# Machine-learning estimates for known or invented materials

ML-r2SCAN+rVV10 run on amorphous Si0.795C0.164N0.041:H (27 at.% H, 2.393 g/cm3) (remark: a learned potential made the glass) finished: Young's modulus = 119 GPa
ML-r2SCAN+rVV10 run on amorphous Si0.3B0.28Y0.25Ca0.17Ox (remark: a learned potential made the glass) finished: Young's modulus = 76 GPa
ML-r2SCAN+rVV10 run on amorphous Hf86Cu14 oxynitride with 69% N (remark: a learned potential made the glass) finished: Young's modulus = 160 GPa
ML-r2SCAN+rVV10 run on amorphous W0.59La0.3Hf0.11Ox (remark: a learned potential made the glass) finished: Young's modulus = 48.4 GPa
ML-r2SCAN meta-GGA run on amorphous W–N (63 at.% W and 37 at.% N) (remark: a learned potential made the glass; the modulus is about 15% above a fully relaxed glass's) finished: Young's modulus = 234 GPa
ML-r2SCAN meta-GGA run on amorphous Ti–Sc–P (31 at.% Ti, 24 at.% Sc and 45 at.% P) (remark: a learned potential made the glass; the modulus is about 15% above a fully relaxed glass's) finished: Young's modulus = 130 GPa
ML-r2SCAN+rVV10 run on amorphous Ta0.47Si0.31Y0.22Ox (remark: a learned potential made the glass) finished: Young's modulus = 84 GPa
ML-r2SCAN+rVV10 run on amorphous Ga–Si–H (23 at.% Ga, 18 at.% Si and 59 at.% H, 2.169 g/cm3) (remark: a learned potential made the glass) finished: Young's modulus = 88 GPa
ML-r2SCAN+rVV10 run on amorphous Si0.46Ti0.28Y0.26Ox (remark: a learned potential made the glass) finished: Young's modulus = 90 GPa
ML-r2SCAN+rVV10 run on amorphous Si-Al-B-O-N (cation ratio Si:Al:B = 53:38:9, N/(N+O) = 0.5) (remark: a learned potential made the glass) finished: Young's modulus = 170 GPa
ML-r2SCAN+rVV10 run on amorphous Y0.7Si0.3Ox (remark: a learned potential made the glass) finished: Young's modulus = 104 GPa
ML-r2SCAN+rVV10 run on amorphous Ta–Ge–S (53 at.% Ta, 28 at.% Ge and 19 at.% S) (remark: a learned potential made the glass) finished: Young's modulus = 130 GPa
ML-r2SCAN+rVV10 run on amorphous SiWPOx (Si:W:P = 79:13:8) (remark: a learned potential made the glass) finished: Young's modulus = 57 GPa
ML-r2SCAN+rVV10 run on amorphous Ta63C37 oxide (remark: a learned potential made the glass) finished: Young's modulus = 74 GPa
ML-r2SCAN+rVV10 run on amorphous C:H (27 at.% H, 2.099 g/cm3) (remark: a learned potential made the glass) finished: Young's modulus = 208 GPa
ML-r2SCAN+rVV10 run on amorphous molybdenum-zirconium (50 at.% Mo and 50 at.% Zr, 2.441 g/cm3) (remark: a learned potential made the glass) finished: Young's modulus = 106 GPa
ML-r2SCAN+rVV10 run on amorphous Zn0.64Zr0.33Nb0.03Ox (remark: a learned potential made the glass) finished: Young's modulus = 106 GPa
ML-r2SCAN+rVV10 run on amorphous Zn0.44Al0.39Mg0.11Ga0.06Ox (remark: a learned potential made the glass) finished: Young's modulus = 110 GPa
ML-r2SCAN+rVV10 run on amorphous Mg0.43Ba0.27Nb0.23Sc0.07Ox (remark: a learned potential made the glass) finished: Young's modulus = 74 GPa
ML-r2SCAN+rVV10 run on amorphous Hf0.59Si0.16Ti0.13Al0.12Ox (remark: a learned potential made the glass) finished: Young's modulus = 130 GPa
ML-r2SCAN+rVV10 run on amorphous Ba0.48Zr0.3Hf0.22Ox (remark: a learned potential made the glass) finished: Young's modulus = 68 GPa
ML-r2SCAN+rVV10 run on amorphous W44Mg33Ga18Zn5 oxide (remark: a learned potential made the glass) finished: Young's modulus = 61 GPa
ML-r2SCAN meta-GGA run on amorphous Mo58P16Ti17Co9 (remark: a learned potential made the glass; the modulus is about 15% above a fully relaxed glass's) finished: Young's modulus = 172 GPa
ML-r2SCAN+rVV10 run on amorphous Al57Zr43 oxynitride with 11% N (remark: a learned potential made the glass) finished: Young's modulus = 150 GPa
ML-r2SCAN+rVV10 run on amorphous Si-Zr-O-N (cation ratio Si:Zr = 78:22, N/(N+O) = 0.07) (remark: a learned potential made the glass) finished: Young's modulus = 78 GPa
ML-r2SCAN+rVV10 run on amorphous In–Te–Se (27 at.% In, 45 at.% Te and 28 at.% Se) (remark: a learned potential made the glass) finished: Young's modulus = 24.9 GPa
ML-r2SCAN+rVV10 run on amorphous Ga–Si–Te–Se (8 at.% Ga, 13 at.% Si, 11 at.% Te and 68 at.% Se) (remark: a learned potential made the glass) finished: Young's modulus = 15.5 GPa
ML-r2SCAN+rVV10 run on amorphous Al0.53Ba0.35Nb0.12Ox (remark: a learned potential made the glass) finished: Young's modulus = 65 GPa
ML-r2SCAN+rVV10 run on amorphous LaPOx (La:P = 78:22) (remark: a learned potential made the glass) finished: Young's modulus = 72 GPa
ML-r2SCAN+rVV10 run on amorphous Al0.38Si0.36Ga0.26Ox (remark: a learned potential made the glass) finished: Young's modulus = 95 GPa
ML-r2SCAN+rVV10 run on amorphous Zr72Co28 oxide (remark: a learned potential made the glass) finished: Young's modulus = 131 GPa
ML-r2SCAN+rVV10 run on amorphous SiBHfOx (Si:B:Hf = 80:14:6) (remark: a learned potential made the glass) finished: Young's modulus = 59 GPa